Estimated by a model fitted to DFT

wurtzite AlN (P63mc), Br on N's site next to interstitial Al / ML-DFT-HSE06 / binding energy E<sub>b</sub> for neutral pair from neutral constituents (energy released on pairing) 1 eV
zincblende gallium antimonide (No. 216), C<sub>i</sub>–Ta<sub>Ga</sub> center / ML-estimated DFT-HSE06 / binding energy E<sub>b</sub> for Ta<sub>Ga</sub><sup>0</sup> + C<sub>i</sub><sup>2-</sup> ⇌ (Ta<sub>Ga</sub>–C<sub>i</sub>)<sup>2-</sup> (energy released on pairing) 0.42 eV
ordered Hf<sub>0.5</sub>Zr<sub>0.5</sub>O<sub>2</sub> (No. 7), N<sub>i</sub>–Si<sub>Hf</sub> center, atomically ordered alloy / estimated DFT-HSE06 (remark: shallow levels aren't counted) / E(+/−) - E<sub>VBM</sub> 2.72 eV
Si<sub>2</sub>N<sub>2</sub>O (disilicon dinitride oxide) (No. 36), N<sub>O</sub>–Cd<sub>Si</sub> center / surrogate DFT-HSE06 (remark: shallow levels aren't counted) / E(2−/3−) - E<sub>VBM</sub> 4 eV
HfO2 (Pca21), N migration by the vacancy mechanism, polar orthorhombic, on O's site, paired with a vacancy of O, charge +1 / ML-estimated DFT-r2SCAN / migration barrier 1.41 eV
zinc-blende GaP (F-43m), Hf on Ga's site next to interstitial O / ML-estimated DFT-HSE06 / binding energy E<sub>b</sub> for Hf<sub>Ga</sub><sup>+</sup> + O<sub>i</sub><sup>0</sup> ⇌ (Hf<sub>Ga</sub>–O<sub>i</sub>)<sup>+</sup> (energy released on pairing) 0.39 eV
zincblende zinc sulphide (No. 216), V<sub>Zn</sub>–Ge<sub>Zn</sub> center / ML-predicted DFT-HSE06 (remark: shallow levels aren't counted) / E(2+/0) - E<sub>VBM</sub> 0.25 eV
4H-silicon carbide, vanadium-on-silicon substitution complexed with an arsenic-on-carbon substitution / ML-estimated DFT-HSE06 / binding energy E<sub>b</sub> for As<sub>C</sub><sup>+</sup> + vanadium<sub>Si</sub><sup>+</sup> ⇌ (As<sub>C</sub>–vanadium<sub>Si</sub>)<sup>2+</sup> (energy released on pairing) 0.31 eV
cubic indium(III) oxide, Ti<sub>In</sub>–In<sub>O</sub> center / ML-estimated DFT-HSE06 (remark: shallow levels aren't counted) / E(+/0) - E<sub>VBM</sub> 1.86 eV
cubic Sc2O3 (Ia-3), Si on Sc's site next to Sn on Sc's site / ML-estimated DFT-HSE06 / binding energy E<sub>b</sub> for Si<sub>Sc</sub><sup>+</sup> + Sn<sub>Sc</sub><sup>+</sup> ⇌ (Si<sub>Sc</sub>–Sn<sub>Sc</sub>)<sup>2+</sup> (energy released on pairing) 0.01 eV
ZB indium phosphide, In<sub>i</sub>–Cu<sub>i</sub> center / estimated DFT-HSE06 / binding energy E<sub>b</sub> for Cu<sub>i</sub><sup>+</sup> + In<sub>i</sub><sup>+</sup> + e⁻ ⇌ (Cu<sub>i</sub>–In<sub>i</sub>)<sup>+</sup> (energy released on pairing) 0.01 eV
c-silicon, Pd<sub>Si</sub>–P<sub>Si</sub> center / ML-estimated DFT-HSE06 (remark: shallow levels aren't counted) / E(0/−) - E<sub>VBM</sub> 1.01 eV
periclase (magnesium oxide), F<sub>i</sub>–V<sub>Mg</sub> center / surrogate DFT-HSE06 (remark: shallow levels aren't counted) / E(+/0) - E<sub>VBM</sub> 0.56 eV
cuprite copper(I) oxide, Mn<sub>i</sub>–Ca<sub>Cu</sub> center / ML-estimated DFT-HSE06 (remark: shallow levels aren't counted) / E<sub>CBM</sub> - E(+/0) 0.52 eV
monoclinic zirconium dioxide, V<sub>O</sub>–Sb<sub>Zr</sub> center / estimated DFT-HSE06 (remark: shallow levels aren't counted) / E<sub>CBM</sub> - E(3+/+) 2.45 eV
YF3 (Pnma), Sb migration by the interstitial mechanism, orthorhombic, charge +3 / ML-estimated DFT-r2SCAN / migration barrier 1.6 eV
InGaZnO<sub>4</sub> (IGZO) (No. 10), Mg<sub>Zn</sub>–Cd<sub>Zn</sub> center, atomically ordered alloy / surrogate DFT-HSE06 / binding energy E<sub>b</sub> for E<sub>F</sub> at the CBM (energy released on pairing) 0.04 eV
wurtzite GaN (P63mc), interstitial Be next to interstitial Li / ML-DFT-HSE06 / binding energy E<sub>b</sub> for neutral pair from neutral constituents (energy released on pairing) -0.13 eV
tetragonal tin monoxide, F<sub>i</sub>–Ti<sub>Sn</sub> center / ML-DFT-HSE06 / binding energy E<sub>b</sub> for Ti<sub>Sn</sub><sup>0</sup> + F<sub>i</sub><sup>0</sup> ⇌ (Ti<sub>Sn</sub>–F<sub>i</sub>)<sup>0</sup> (energy released on pairing) 0.27 eV
rutile tin dioxide, diffusion of tin-site germanium via tin vacancies, q=-4 / estimated DFT-r2SCAN / migration barrier 2.27 eV
fcc gold, interstitial fluorine (F<sub>i</sub>) diffusion / ML-DFT-r2SCAN / migration barrier 0.34 eV
Ge (Fd-3m), vanadium migration by the vacancy mechanism, diamond-cubic, on Ge's site, paired with a vacancy of Ge, charge +2 / estimated DFT-r2SCAN / migration barrier 1.43 eV
B4 zinc oxide, F<sub>i</sub>–Sr<sub>Zn</sub> center / ML-estimated DFT-HSE06 / binding energy E<sub>b</sub> for Sr<sub>Zn</sub><sup>0</sup> + F<sub>i</sub><sup>+</sup> ⇌ (Sr<sub>Zn</sub>–F<sub>i</sub>)<sup>+</sup> (energy released on pairing) 0.41 eV
bixbyite yttria, vanadium interstitial complexed with a selenium-on-oxygen substitution / ML-estimated DFT-HSE06 / binding energy E<sub>b</sub> for Se<sub>O</sub><sup>0</sup> + vanadium<sub>i</sub><sup>0</sup> ⇌ (Se<sub>O</sub>–vanadium<sub>i</sub>)<sup>0</sup> (energy released on pairing) 0.44 eV
Al2O3 (C2/m), Ag migration by the vacancy mechanism, θ-phase, on Al's site, paired with a vacancy of Al, charge -5 / ML-predicted DFT-r2SCAN / migration barrier 2.32 eV
α-quartz germania (No. 152), Cu<sub>i</sub>–Se<sub>O</sub> center / ML-predicted DFT-HSE06 / binding energy E<sub>b</sub> for Se<sub>O</sub><sup>+</sup> + Cu<sub>i</sub><sup>+</sup> ⇌ (Se<sub>O</sub>–Cu<sub>i</sub>)<sup>2+</sup> (energy released on pairing) 0.09 eV
anatase titanium dioxide (No. 141), Be<sub>i</sub>–Na<sub>Ti</sub> center / ML-DFT-HSE06 / binding energy E<sub>b</sub> for Fermi level at the host's own trapped hole's level (energy released on pairing) 0.01 eV
fcc silver, diffusion of silver-site tin via silver vacancies / ML-estimated DFT-r2SCAN / migration barrier 0.77 eV
h-boron nitride (No. 194), Hf<sub>B</sub>–Be<sub>B</sub> center / ML-DFT-HSE06 / binding energy E<sub>b</sub> for Be<sub>B</sub><sup>-</sup> + Hf<sub>B</sub><sup>0</sup> ⇌ (Be<sub>B</sub>–Hf<sub>B</sub>)<sup>-</sup> (energy released on pairing) 0.41 eV
β-silicon nitride, diffusion of nitrogen-site carbon via nitrogen vacancies, q=+2 / surrogate DFT-r2SCAN / migration barrier 4.08 eV
zircon-type hafnium silicate, diffusion of oxygen-site phosphorus via oxygen vacancies, q=0 / ML-DFT-r2SCAN / migration barrier 3.14 eV
cubic diamond (carbon), Li<sub>i</sub>–C<sub>i</sub> center / ML-predicted DFT-HSE06 (remark: shallow levels aren't counted) / E<sub>CBM</sub> - E(0/−) 1.87 eV